monoclinic Ca2CoNbO6 (space group P2_1/m) by ML-r²SCAN+U → effective mass of electrons 12.1 m_e
Zr2TaAlN2 (space group P63/mmc), (10-10) surface by ML-r²SCAN → work function Φ 3.50 eV